Values estimated by a neural network

[ML-r²SCAN] Au2Cr [P21/m]: hydrostatic bulk modulus = 129 GPa
[ML-r²SCAN] monoclinic La5Ir2O12 (lanthanum iridium oxide) [C2/m, No. 12]: hydrostatic bulk modulus = 140 GPa
[ML-r²SCAN] hexagonal Co9Fe4GaAl6Zr6 [P6_3/mmc, No. 194]: hydrostatic bulk modulus = 141 GPa
[ML-r²SCAN] trigonal Ti2Ta4VCr11 intermetallic [P-3m1, No. 164]: hydrostatic bulk modulus = 231 GPa
[ML-r2SCAN+U] Ni2Hf3O8 [C2/m]: hydrostatic bulk modulus = 139 GPa
[ML-r²SCAN] orthorhombic CaRhIn4 intermetallic [Pmma, No. 51]: hydrostatic bulk modulus = 67 GPa
[ML-r²SCAN] monoclinic Sc7Si4 (scandium silicide) [P2_1, No. 4]: hydrostatic bulk modulus = 88 GPa
[ML-r²SCAN] cubic TiNiPdGa intermetallic [F-43m, No. 216]: hydrostatic bulk modulus = 178 GPa
[ML-r²SCAN] hexagonal CeAu6Ge4 (cerium gold germanide) [P-6m2, No. 187]: hydrostatic bulk modulus = 108 GPa
[ML-r2SCAN+rVV10] CaLaAl4Zn4 [C2/m]: hydrostatic bulk modulus = 71 GPa
[ML-r²SCAN] rhombohedral ScTm2 intermetallic [R-3m, No. 166]: hydrostatic bulk modulus = 49 GPa
[ML-r²SCAN] Zr4Nb3Sn [P4/mmm]: hydrostatic bulk modulus = 122 GPa
[ML-r²SCAN] Sc4Pt5Ir [P4/mmm]: hydrostatic bulk modulus = 175 GPa
[ML-r²SCAN] orthorhombic Co2Zn2Sn intermetallic [Cmmm, No. 65]: hydrostatic bulk modulus = 110 GPa
[ML-r²SCAN] Nb2Mg4Mo [R-3m]: hydrostatic bulk modulus = 79 GPa
[ML-r²SCAN] Sc6CuIn5 [Cmmm]: hydrostatic bulk modulus = 76 GPa
[ML-r2SCAN+rVV10] monoclinic SrAs2F8 [C2/m, No. 12]: hydrostatic bulk modulus = 25 GPa
[ML-r²SCAN] trigonal Zr6TaV2Ga3 intermetallic [P3m1, No. 156]: hydrostatic bulk modulus = 112 GPa
[ML-r²SCAN] orthorhombic Ba3Au intermetallic [Pnma, No. 62]: hydrostatic bulk modulus = 13 GPa
[ML-r²SCAN] orthorhombic Nb4Ir5Ga intermetallic [Pmmm, No. 47]: hydrostatic bulk modulus = 268 GPa
[ML-r2SCAN+rVV10] monoclinic HoY4PSe2 [P2/m, No. 10]: hydrostatic bulk modulus = 73 GPa
[ML-r²SCAN] orthorhombic K3TaO4 (potassium tantalum oxide) [Pmn2_1, No. 31]: hydrostatic bulk modulus = 29 GPa
[ML-r²SCAN] TmNi2Si2 [I4/mmm]: hydrostatic bulk modulus = 154 GPa
[ML-r2SCAN+rVV10] monoclinic In4Hg2P5Se [Cm, No. 8]: hydrostatic bulk modulus = 61 GPa
[ML-r²SCAN] monoclinic YHF10B2 [P2_1/m, No. 11]: hydrostatic bulk modulus = 40 GPa
[ML-r²SCAN] VSi2Pd [Pmn21]: hydrostatic bulk modulus = 158 GPa
[ML-r2SCAN+U] RaMoO3 [Pm-3m]: hydrostatic bulk modulus = 178 GPa
[ML-r²SCAN] Ni5TeAs [P4/mmm]: hydrostatic bulk modulus = 162 GPa
[ML-r2SCAN+U] rhombohedral NaTaCr4O13 (sodium tantalum chromium oxide) [R-3, No. 148]: hydrostatic bulk modulus = 32 GPa
[ML-r²SCAN] tetragonal BaPdIn2Ge (barium palladium indium germanide) [I4mm, No. 107]: hydrostatic bulk modulus = 61 GPa
[ML-r²SCAN] TiZrFeZn [P4mm]: hydrostatic bulk modulus = 111 GPa
[ML-r²SCAN] tetragonal NiLa2SeNO [I4mm, No. 107]: hydrostatic bulk modulus = 95 GPa